Estimated by a model fitted to DFT

We ran surrogate HSE on Mn on Al's site next to Ta on Al's site in α-Al2O3 in R-3c and found that its binding energy of the complex for (Mn_{Al}–Ta_{Al})²⁺ from Mn_{Al}⁰ + Ta_{Al}²⁺ (energy cost of separating the pair) is 0.35 eV.